Surrogate-model predictions for possibly hypothetical materials (not simulated directly).

With ML-HSE06, we obtain for a missing phosphorus atom (V_P) in Sn2Zn2As3P (space group C2, no. 5) (remark: further charges may be stable) a (+/0) CTL below the CBM of 0.53 eV.
With ML-HSE06, we obtain for a molybdenum atom occupying a niobium lattice site (Mo_Nb) in NbK3Se4 (space group Pnma, no. 62) (remark: further charges may be stable) a (+/0) CTL below the CBM of 1.42 eV.
With ML-r²SCAN+rVV10 with HSE06 band edges, we obtain for Sn on In's site in InF5 (space group I4/m) (remark: further charges may be stable) a (+/0) CTL below the CBM of 1.18 eV.
Calculations on a lanthanum self-interstitial (La_i) in LaCl3 (space group P63/m, no. 176) with ML-r²SCAN+rVV10 with HSE06 band edges (remark: further charges may be stable) yield a (+/0) CTL below the CBM of 0.67 eV.
Calculations on interstitial O in Y2W3O12 (space group Pbcn) with ML-HSE06 (remark: further charges may be stable) yield a (+/0) CTL below the CBM of 5.27 eV.
With ML-HSE06, we obtain for F on S's site in Al2CS (space group P-4m2) (remark: further charges may be stable) a (+/0) CTL below the CBM of 0.02 eV.
Calculations on a nickel atom occupying an indium lattice site (Ni_In) in TiIn2O5 (space group Pnma, no. 62) with ML-HSE06 (remark: further charges may be stable) yield a (+/0) CTL below the CBM of 2.61 eV.
Calculations on a chromium atom occupying an yttrium lattice site (Cr_Y) in Y2O2S (space group P-3m1, no. 164) with ML-HSE06 (remark: further charges may be stable) yield a (+/0) CTL below the CBM of 2.96 eV.
With ML-r²SCAN with HSE06 band edges, we obtain for a missing oxygen atom (V_O) in Mo3Fe2O12 (space group Ia-3d, no. 230) (remark: further charges may be stable) a (+/0) CTL below the CBM of 0.74 eV.
With ML-DD-RSH-CAM, we obtain for a fluorine atom occupying an oxygen lattice site (F_O) in V2O5 (space group Cmcm, no. 63) (remark: further charges may be stable) a (+/0) CTL below the CBM of 1.50 eV.
Calculations on a missing arsenic atom (V_As) in MgAs2 (space group P43212, no. 96) with ML-r²SCAN with HSE06 band edges (remark: further charges may be stable) yield a (+/0) CTL below the CBM of 0.86 eV.
Calculations on an arsenic atom occupying a germanium lattice site (As_Ge) in Ge7Si9 (space group Pm, no. 6) with ML-r²SCAN with HSE06 band edges (remark: further charges may be stable) yield a (+/0) CTL below the CBM of 0.01 eV.
Calculations on a terbium atom occupying a cerium lattice site (Tb_Ce) in CeCaK2F8 (space group I-4m2, no. 119) with ML-r²SCAN with HSE06 band edges (remark: further charges may be stable; 4f levels left out) yield a (+/0) CTL below the CBM of 4.31 eV.
With ML-r²SCAN with HSE06 band edges, we obtain for Ga on Ge's site in Sr3Al3Ge2SbO14 (space group P321) (remark: further charges may be stable) a (+/0) CTL below the CBM of 4.95 eV.
With ML-HSE06, we obtain for N on As's site in MgSiAs2 (space group I-42d) (remark: further charges may be stable) a (+/0) CTL below the CBM of 2.01 eV.
Calculations on interstitial hydrogen (H_i) in WTe2 (space group P63/mmc, no. 194) with ML-HSE06 (remark: further charges may be stable) yield a (+/0) CTL below the CBM of 0.22 eV.